Surrogate-model predictions for real and hypothetical materials (not first-principles results):

Calculations on CuAu(101) on ThO2(110) (fluorite structure) with ML-r²SCAN+rVV10 (remark: this method failed a lab check) yield a work of separation of 0.93 J/m².
Calculations on YAl2 (Fd-3m) with ML-r²SCAN+rVV10 yield a formation energy of -0.59 eV/atom.
Calculations on non-crystalline Ge₂₃Sb₂₂Se₅₅ (at.%) with ML-r²SCAN+rVV10 (remark: a learned potential made the glass) yield a density of 4.92 g/cm³.
With ML-r²SCAN, quasi-harmonic to first order, we obtain for orthorhombic Ti₇HfSi₁₆ (#31) a mean linear thermal expansion at 300 K by r2SCAN of 9.1 10⁻⁶/K.
Calculations on monoclinic RuLu₃CsClO₁₀ (#9) with ML-HSE06 hybrid DFT yield an electronic permittivity of 4.15.
With ML-r2SCAN meta-GGA, we obtain for rhombohedral BaB₂TeO₆ (#148) a formation energy of -2.27 eV/atom.
With ML-r²SCAN with HSE06 band edges, we obtain for tellurium substituting for oxygen in orthorhombic hydridosilsesquioxane (#37) (remark: further charges may be stable) a transition level above valence band (0/-1) of 6.45 eV.
With ML-r2SCAN meta-GGA, we obtain for glassy Si0.5Y0.31Ta0.19O1.094N0.564 (remark: a learned potential made the glass) a predicted gap with tail states of 2.92 eV.
With ML-r2SCAN meta-GGA, we obtain for amorphous Zr81Fe16Nb3 (remark: a learned potential made the glass; the modulus is about 15% above a fully relaxed glass's) a Young's modulus of 65 GPa.
Calculations on hexagonal AlY₄C₃ (#194) with ML-r2SCAN meta-GGA yield a shear modulus of 56 GPa.
Calculations on a-Fe₆₈Zr₉B₁₄P₉ (at.%) with ML-r2SCAN meta-GGA (remark: a learned potential made the glass; the modulus is about 15% above a fully relaxed glass's) yield a Young's modulus of 151 GPa.
With ML-r2SCAN meta-GGA, we obtain for the orthorhombic Ga₄BeP₄Se (010) surface (#31) an ionization energy of 5.47 eV.